Approximate values: calculated results with some random noise added.

The segregation energy (from the interior of In0.5Al0.5As) for an interstitial copper atom at the interface of In0.5Al0.5As grown on (001)-oriented In0.5Ga0.5As (1.44×10¹⁴ per cm²), according to approximate DFT-HSE06, is -0.08 eV.
For a system consisting of migration of the magnesium interstitial in zinc-blende ZnSe (+2 charge state), the approximate DFT-HSE06 migration barrier (in all three dimensions) is about 0.8 eV.
The value we adopt for the approximate DFT-HSE06 migration barrier (along [0 0 1]) of Fe migration by the interstitial mechanism in Al2O3 (R-3c, corundum, charge +2) (remark: At the highest saddle the closed shell isn't the lowest electronic state; If the spin changes on the way, to 4 unpaired electrons, the barrier in r2SCAN could be as low as 3.06 eV; If the spin changes on the way, to 4 unpaired electrons, the barrier in HSE06 could be as low as 2.54 eV; If the spin changes on the way, to 2 unpaired electrons, the barrier in r2SCAN in the smaller cell could be as low as 3.61 eV) is about 4.75 eV.
What does approximate DFT-HSE06 give for the metastable transition level below conduction band (0/-1) of carbon replacing aluminum complexed with germanium replacing aluminum (C_Al–Ge_Al) in corundum (Al2O3)? about 2.66 eV.
With the approximate HSE06 + spin-orbit coupling functional, the shift of the electron barrier for the P-doped a-Ti0.50Ge0.50/Ge contact (sample 1, dopant on Ge site 1 in plane 3, with 4 Ge neighbors) works out to about -0.53 eV.
For the top of the highest hop in which the guest moves for diffusion of the N_C-Vac_C complex in diamond-cubic C (neutral, unpaired electrons: 1), the approximate DFT-HSE06 value is about 4.85 eV.
If approximate PBE0 is used for Sc on Hf's site next to W on Hf's site in HfZrO4 (Pc, an ordered alloy) (remark: some electrons of Sc_Hf–W_Hf(-4) may be the host's own), the resulting transition level above valence band (-2/-4) is 4.71 eV.
If you need the valence offset (film less substrate) for Ia-3 Sc2O3(100) covered by Fm-3m Xe(100), approximate r²SCAN+rVV10 with HSE06 band edges gives -0.11 eV.
When O in place of As at the interface of In0.25Ga0.75As on GaAs(001) (1.56×10¹⁴ per cm²) is treated with approximate DFT-r2SCAN, the segregation energy (from the interior of In0.25Ga0.75As) is 0.05 eV.
For tungsten replacing hafnium complexed with yttrium replacing hafnium (W_Hf–Y_Hf) in Hf1 O4 Zr1 (Pc, monoclinic, an ordered alloy), the binding energy (positive if they attract) (between neutral defects) expected from approximate DFT-HSE06 is 3.3 eV.
For a system consisting of Be on Si's site next to interstitial F in 4H-SiC (P63mc) (remark: the host may rearrange around Be_Si–F_i(+1); Be_Si–F_i can rearrange into a lower defect), the approximate DFT-HSE06 binding energy (positive if they attract) (Be_Si(0) + F_i(+1) → Be_Si–F_i(+1)) is 2.54 eV.
Note that the approximate DFT-HSE06 binding energy (positive if they attract) (Fermi level at the host's own trapped hole's level) for lanthanum replacing hafnium complexed with tungsten replacing hafnium (La_Hf–W_Hf) in Hf1 O4 Zr1 (Pc, monoclinic, an ordered alloy) (remark: the host may rearrange around La_Hf(+2)) is -0.48 eV.
The approximate DFT-r2SCAN binding energy (positive if they attract) (Al_Sc(0) + v_O(0) → Al_Sc–v_O(0)) for aluminum replacing scandium complexed with an oxygen vacancy defect (Al_Sc–Vac_O) in cubic Sc2O3 is about 0.45 eV.
In approximate r²SCAN with HSE06 band edges, the hole barrier associated with a TiNi2Ga contact on BAs(110) (remark: this method failed its lab check) is 0.1 eV.
Q: What is the approximate r²SCAN+rVV10 with HSE06 band edges conduction offset (film less substrate) for P-1 Nb2Se9(010) covered by R-3 CaSnO3(01-12)? A: 0.88 eV.
The approximate DFT-r2SCAN data give the binding energy (positive if they attract) (N_O(-1) + N_O(0) → N_O–N_O(-1)) for nitrogen replacing oxygen complexed with nitrogen replacing oxygen (N_O–N_O) in B1 MgO as 0.71 eV.
